Estimates, from a fitted model

# ML-estimated melting point T_m [kelvin]; ML-estimated volume per atom V₀ [Å³]
CeYb: 989 38.3
Sn2Se: 770 27.3
thallium tin triiodide: 575 40.0
TcPH2Cl3: 447 19.31
TePt3: 1328 17.56